Learned estimates of DFT results for real and hypothetical materials (not first-principles results)

At the ML-DFT-r2SCAN level, CuScCd (F-43m) shows an interband part of Im ε(ω) at a photon energy of 0.75 eV of 37.
At the ML-r2SCAN+rVV10 level, Ga4TeBi4 (I4/m) shows an interband part of Im ε(ω) at a photon energy of 0.75 eV of 77.
At the ML-DFT-r2SCAN level, HfGa2Pd8Pt4 (P3) shows an interband part of Im ε(ω) at a photon energy of 0.75 eV of 58.
According to ML-DFT-r2SCAN, LaIn3Ge2 (C2/m) has an interband part of Im ε(ω) at a photon energy of 0.75 eV of 64.
At the ML-DFT-r2SCAN level, Co2NbAl (P4/mmm) shows an interband part of Im ε(ω) at a photon energy of 0.75 eV of 23.
At the ML-DFT-r2SCAN level, Hf14Cu2Ni10Pt7 (Cmcm) shows an interband part of Im ε(ω) at a photon energy of 0.75 eV of 50.
According to ML-DFT-r2SCAN, Co5Au2Al6 (I4/mmm) has an interband part of Im ε(ω) at a photon energy of 0.75 eV of 27.
According to ML-DFT-r2SCAN, Mg2Cr2GaNi3Os6 (P-421m) has an interband part of Im ε(ω) at a photon energy of 0.75 eV of 53.